Estimates, from a fitted model

Columns: ML-estimated volume per atom [Å³]; ML-estimated bulk modulus [gigapascals]; ML-estimated shear modulus [GPa]; ML-estimated enthalpy of formation [eV/atom]
Cr$_{5}$NiH$_{20}$BrCl$_{22}$, 17.2 14.5 7.7 -0.81
H$_{12}$C$_{6}$NS$_{5}$I$_{3}$, 15.9 9.4 4.72 -0.04
Na$_{2}$Ni$_{2}$Si$_{6}$O$_{15}$, 12.5 69 35.1 -2.73
GaH4N (Pbcm), 10.8 12.6 8.9 -0.21
Na$_{2}$ZnH$_{12}$S$_{2}$O$_{14}$, 9.6 29.8 14.3 -1.39
C$_{6}$I$_{5}$Br, 25 13.6 6.7 0.31
monoclinic KH$_{7}$C$_{5}$SeIN$_{2}$ (#14), 14.0 11.0 6.0 -0.18
Fe$_{2}$O$_{14}$Pb$_{3}$TeZn$_{3}$, 12.2 154 55 -1.44
SmSO4F, 13.2 76 34.7 -2.82
Pd$_{2}$MnSi, 14.2 152 39.3 -0.57
CoH$_{6}$O$_{4}$F, 8.0 42.3 21.9 -1.22
RbNbMoO$_{6}$, 15.7 61 31.8 -2.40
AgH$_{5}$C$_{3}$Se$_{0.25}$S$_{0.75}$O$_{2}$, 11.1 16.7 7.6 -0.36
CeV2H2CO6, 10.9 103 44.0 -2.25
Na3Gd3C4S7O17, 15.3 43.9 19.6 -1.91
Cu$_{1.96}$Ag$_{0.04}$GeBaSe$_{4}$, 25 47.8 22.7 -0.84